Neural-network predictions for materials that may not exist (not calculations)

Formula, Symmetry, Functional, Result
rhombohedral Sc3PdO6, "R-3, rhombohedral", ML-DFT (r2SCAN), A_U 0.194
Pt(110)/SiO2(100) (P41212) interface, -, ML-r2SCAN+rVV10, shortest interatomic distance across the interface 2.00 Å